Within ML-r²SCAN+rVV10 with HSE06 band edges, CsCuO(100) grown on LaCuOS(102) is found to have a valence band step from LaCuOS to CsCuO of -0.1 eV.
Within ML-r²SCAN+rVV10 with HSE06 band edges, KF(100) grown on AgAlO$_{2}$(11$\bar{2}$0) is found to have a valence band step from AgAlO$_{2}$ to KF of -3.7 eV.
the Sr$_{0.5}$Pb$_{0.5}$Sn$_{0.75}$Ti$_{0.25}$O$_{3}$/PbTiO$_{3}$ interface on La$_{0.5}$Bi$_{0.5}$In$_{0.5}$Lu$_{0.5}$O$_{3}$(001) was studied in an ML model of a dielectric-dependent hybrid + spin-orbit coupling (remark: this method failed a lab check), where its valence band step from PbTiO$_{3}$ to Sr$_{0.5}$Pb$_{0.5}$Sn$_{0.75}$Ti$_{0.25}$O$_{3}$ equals -0.5 eV.
a WHfZnO$_{6}$(201) slab in Pbcn, no. 60 was studied in ML-r²SCAN+rVV10, where its IP equals 7.4 eV.
Cr$_{4}$PtRh$_{3}$ in P2/m, no. 10 was studied in ML-r²SCAN, where its E$_{f}$ equals -0.2 eV/atom.
ZrS$_{3}$(001) grown on Sr$_{4}$As$_{2}$O(001) was studied in ML-r²SCAN+rVV10 with HSE06 band edges, where its valence band step from Sr$_{4}$As$_{2}$O to ZrS$_{3}$ equals -1.4 eV.
RuO$_{2}$(100) grown on Cu$_{2}$WS$_{4}$(001) was studied in ML-r²SCAN+rVV10 (remark: this method failed a lab check), where its ideal work of separation (W$_{sep}$) equals 0.4 J m⁻².
Al$_{2}$AuPS$_{2}$ in I$\bar{4}$m2, no. 119 was studied in ML-r²SCAN, where its effective mass of holes equals 0.9 m_e.